Machine-learning estimates, not calculations

Crystal  Theory  Remark  Result
TiSi₂(010) (Cmcm)/spinel ZnAl₂S₄(100) interface  surrogate r2SCAN+rVV10  this method failed a lab check: work of separation  work of separation per unit area 1.39 J m-2
tetragonal WSi₂(001)/tetragonal Ta₃B₂(100) interface  surrogate r2SCAN+rVV10  -  work of separation per unit area 4.95 J m-2
tetragonal MoO₂(101)/orthorhombic Si₂N₂O(100) interface  surrogate r2SCAN+rVV10  this method failed a lab check: work of separation  work of separation per unit area 3.48 J m-2
cubic CoAl(100)/body-centered tetragonal In(110) interface  surrogate r2SCAN+rVV10  -  work of separation per unit area 3.68 J m-2
Zr(0001) bonded to CrB-structured VB(111)  surrogate r2SCAN+rVV10  this method has passed no lab check, and failed one on pairs that react  interface separation energy 4.49 J m-2
rhombohedral Sb(0001)/rhombohedral TlSbTe₂(0001) interface  surrogate r2SCAN+rVV10  this method failed a lab check: work of separation  work of separation per unit area 0.38 J m-2
monoclinic CuAl(001)/orthorhombic OsP₂(101) interface  surrogate r2SCAN+rVV10  this method failed a lab check: work of separation  work of separation per unit area 2.58 J m-2
monoclinic TaTe₂(20-1)/cubic Cu₃Au(100) interface  surrogate r2SCAN+rVV10  -  work of separation per unit area 1.43 J m-2
P63/mmc Dy(10-10) on I41/amd WB(001)  surrogate r2SCAN+rVV10  -  work of separation per unit area 3.72 J m-2
bcc Li(110)/cubic LaMg(110) interface  surrogate r2SCAN+rVV10  -  work of separation per unit area 1.24 J m-2
tetragonal Pd₄S(100)/hexagonal Hf(10-10) interface  surrogate r2SCAN+rVV10  -  work of separation per unit area 5.1 J m-2
Fm-3m InTe(111) on P63/mmc Ru(0001)  surrogate r2SCAN+rVV10  -  work of separation per unit area 2.08 J m-2
tetragonal MgF₂(100)/orthorhombic GeSe(100) interface  surrogate r2SCAN+rVV10  -  work of separation per unit area 0.23 J m-2
trigonal Ti₆O(0001)/cubic NbRuSb(110) interface  surrogate r2SCAN+rVV10  this method failed a lab check: work of separation  work of separation per unit area 3.89 J m-2
hexagonal MnBi(10-10)/hexagonal Nb₃S₄(10-10) interface  surrogate r2SCAN+rVV10  -  work of separation per unit area 1.07 J m-2
cubic CsPbF₃(100)/orthorhombic BaCl₂(100) interface  surrogate r2SCAN+rVV10  -  work of separation per unit area 0.21 J m-2